According to ML-r²SCAN, a crystalline RhTiN2/a-ZrO2 stack (remark: a learned potential made the glass) has a rigid work of separation of 1.99 J/m^2.
According to ML-r2SCAN+rVV10, glassy Ge-doped ZrO2 (9 cation % Ge) (remark: a learned potential made the glass) has an E of 135 GPa.
According to ML-r2SCAN+rVV10, Cmcm ZrTe5(010) on Fm-3m Li3Sb(110), fit 2 (remark: this method failed a lab check) has a separation work of 0.39 J/m^2.
According to ML-r²SCAN, a Cu3Mo/a-HfO2 stack (remark: a learned potential made the glass) has a rigid work of separation of 1.41 J/m^2.